Estimated by a model fitted to DFT

- hafnium oxide (space group Pca2₁), interstitial Au diffusion, polar orthorhombic, singly positive: estimated DFT (r2SCAN) migration barrier 1.2 eV